formula; space group; case; functional; remark; result
Mn (elemental manganese); I4̄3m; Sn as a dilute alloying solute; ML-r2SCAN; -; solution enthalpy referenced to the pure solute element -0.26 eV
MnSrLu₂O₆; P2₁/c; -; ML-r²SCAN+U; -; E_f -3.21 eV per atom
Al0.625Ga0.375As/MgS on Ge(110); -; -; ML-HSE06+SOC; this method failed a lab check; valence band step from MgS to Al₀.₆₂₅Ga₀.₃₇₅As 2.47 eV
Ti₈Cd₄N₇; P4mm; -; ML-r2SCAN; -; predicted E_gap 0.00 eV